Output of a DFT surrogate for known or invented materials (not simulated directly).

With ML-DFT-HSE06, we obtain for Cl2O5 [P21/c] a predicted lowest direct energy gap with spin–orbit effects of 4.64 eV.

Calculations on glassy silicon aluminum calcium oxide (Al/(Si+Al+Ca) = 0.34, Ca/(Si+Al+Ca) = 0.23) with ML-r²SCAN+rVV10 (remark: a learned potential made the glass) yield an average bond length of 1.918 angstrom.

Calculations on Cd2(AsO4)F [C2/c] with ML-r²SCAN + SOC yield a valence-band linear Rashba/Dresselhaus spin-splitting coefficient of 0.0000 eV Å.

With ML-DFT-r2SCAN, we obtain for La4Rh12Co3Sb [Im-3m] an ε2 at 5 eV excluding the intraband (Drude) term of 8.6.